Estimates from a network trained on simulations for known or invented materials (not simulated directly).

[ML-r2SCAN meta-GGA] film of ScNi2 on GaSb(100): interfacial energy per unit area (γ_int) = 0.35 J/m2
[ML-r2SCAN meta-GGA] RhGa on GaN(0001): interfacial energy per unit area (γ_int) = 1.78 J/m2
[ML-r2SCAN meta-GGA] AuCu on Ga2AsP(001): interfacial energy per unit area (γ_int) = 0.80 J/m2
[ML-r2SCAN meta-GGA] film of Ga on O-terminated diamond(100): interfacial energy per unit area (γ_int) = -2.71 J/m2
[ML-r2SCAN meta-GGA] LaSi2 on InGaAs2(001): interfacial energy per unit area (γ_int) = -0.42 J/m2
[ML-r2SCAN meta-GGA] film of Ta on InP(110): interfacial energy per unit area (γ_int) = -0.43 J/m2
[ML-r2SCAN meta-GGA] Ni4B3 on AlGaSb2(001): interfacial energy per unit area (γ_int) = 0.91 J/m2
[ML-r2SCAN meta-GGA] film of Sn on c-BN(110): interfacial energy per unit area (γ_int) = 3.39 J/m2
[ML-r2SCAN meta-GGA] film of TaIr on β-Ga2O3(001): interfacial energy per unit area (γ_int) = 0.85 J/m2
[ML-r2SCAN meta-GGA] film of Fe5Si3 on N-terminated diamond(100): interfacial energy per unit area (γ_int) = 3.68 J/m2
[ML-r2SCAN meta-GGA] NiB on α-Ga2O3(0001): interfacial energy per unit area (γ_int) = 0.75 J/m2
[ML-r2SCAN meta-GGA] film of YGe on InP(110): interfacial energy per unit area (γ_int) = -0.45 J/m2
[ML-r2SCAN meta-GGA] WNi4 on β-Ga2O3(001): interfacial energy per unit area (γ_int) = 2.18 J/m2
[ML-r2SCAN meta-GGA] film of Zr5Si3 on BeTe(110): interfacial energy per unit area (γ_int) = 0.63 J/m2
[ML-r2SCAN meta-GGA] film of NbO on ZnO(0001): interfacial energy per unit area (γ_int) = -3.16 J/m2
[ML-r2SCAN meta-GGA] film of MoIr on InAlP2(001): interfacial energy per unit area (γ_int) = 0.87 J/m2
[ML-r2SCAN meta-GGA] film of Mo3Si on ZnS(001): interfacial energy per unit area (γ_int) = 1.47 J/m2
[ML-r2SCAN meta-GGA] film of TiOs on Ge(111): interfacial energy per unit area (γ_int) = 1.22 J/m2
[ML-r2SCAN meta-GGA] film of RuO2 on AlGaN2(000-1): interfacial energy per unit area (γ_int) = -2.40 J/m2
[ML-r2SCAN meta-GGA] film of ScGa2 on 6H-SiC(000-1): interfacial energy per unit area (γ_int) = 1.50 J/m2
[ML-r2SCAN meta-GGA] film of HfRu on α-Ga2O3(0001): interfacial energy per unit area (γ_int) = -0.96 J/m2
[ML-r2SCAN meta-GGA] film of CoGa on ZnS(001): interfacial energy per unit area (γ_int) = 0.90 J/m2
[ML-r2SCAN meta-GGA] film of IrGe on BeTe(001): interfacial energy per unit area (γ_int) = 1.12 J/m2
[ML-r2SCAN meta-GGA] film of LaNi3 on InAlP2(110): interfacial energy per unit area (γ_int) = -1.11 J/m2